Machine-learning estimates, not calculations

Si-I, single Fe interstitial immediately neighbouring Ag at a site normally held by Si by ML-predicted HSE06 => binding energy (attraction positive) for Ag_Si(-1) + Fe_i(0) → Ag_Si–Fe_i(-1) 1.15 eV